According to ML-DD-r²SCANH with spin-orbit coupling, C$_6$H$_5$NO$_5$S [P-1] has an excess of the smallest direct bandgap over the fundamental bandgap at the DD-r2SCANH level of 0.052 eV.
According to ML-DD-r²SCANH with spin-orbit coupling, GeZr$_2$O$_6$ [Cc] has an excess of the smallest direct bandgap over the fundamental bandgap at the DD-r2SCANH level of 0.039 eV.
At the ML-DD-r²SCANH with spin-orbit coupling level, barium orthotellurate (Ba$_3$TeO$_6$) [P2$_1$/c] shows an excess of the smallest direct bandgap over the fundamental bandgap at the DD-r2SCANH level of 0.140 eV.
At the ML-DD-r²SCANH with spin-orbit coupling level, C$_{16}$H$_{17}$N$_5$O$_2$ [Cc] shows an excess of the smallest direct bandgap over the fundamental bandgap at the DD-r2SCANH level of 0.030 eV.
At the ML-DD-r²SCANH with spin-orbit coupling level, the cesium silver gallium fluoride Cs₂AgGaF₆ [Fm3̄m] shows an excess of the smallest direct bandgap over the fundamental bandgap at the DD-r2SCANH level of 0.017 eV.
At the ML-DD-r²SCANH with spin-orbit coupling level, Ca$_2$BiAlAs$_2$Sb [P2/m] shows an excess of the smallest direct bandgap over the fundamental bandgap at the DD-r2SCANH level of 0.065 eV.
At the ML-DD-r²SCANH with spin-orbit coupling level, Zn$_4$SiO$_6$ [I-42d] shows an excess of the smallest direct bandgap over the fundamental bandgap at the DD-r2SCANH level of 0.015 eV.
According to ML-DD-r²SCANH with spin-orbit coupling, Na2Sc2USe6 [C2/m] has an excess of the smallest direct bandgap over the fundamental bandgap at the DD-r2SCANH level of 0.058 eV.